Output of a DFT surrogate for known or invented materials (not first-principles results)

ML-r2SCAN+rVV10 and r2SCAN run on BaCd2Sb2 in P-3m1 finished: total infrared absorption intensity = 1017 km/mol
ML-r2SCAN+rVV10 run on SeP3 in #166 finished: electronic density of states at the Fermi level N(E_F) = 0.22 per eV per atom
ML-r2SCAN shifted to the HSE06 gap run on LiAlVAs6HO14 in P21 finished: energy at which direct absorption first reaches 1 per micrometre = 3.7 eV
ML-r2SCAN run on BaAuZnGa2 in #119 finished: Poisson's ratio ν = 0.35
ML-r2SCAN run on Pd3Au2Ag in #123 finished: VLT (10 nm film) = 29 %
ML-r2SCAN+rVV10 run on Sn2Se3O in #2 finished: density = 5.6 g/cm^3
ML-PBEsol+U run on Ca2Ir3O8 in #12 finished: position of the strongest infrared absorption band = 495 cm^-1
ML-r2SCAN run on Mg3HgS4 in Pmn21, (110) surface finished: estimated surface bandgap E_g = 2.7 eV
ML-r2SCAN+rVV10 run on Rh2SO5 in P1 finished: estimated minimum direct band gap = 0.8 eV
ML-r2SCAN+rVV10 with HSE06 band edges run on MgHg3Te4 in P-43m, Ba on Hg's site, in the growth that favours it most (remark: further charges may be stable) finished: defect formation energy at the valence band maximum (q = -1) = 3.1 eV
ML-r2SCAN+U run on Ni16SnSi15O48 in #1 finished: Debye temp. = 585 K
ML-r2SCAN + SOC run on ordered Ca0.75Sr0.25O in #205 finished: k-linear spin-splitting coefficient of the valence band = 0.000 eV Å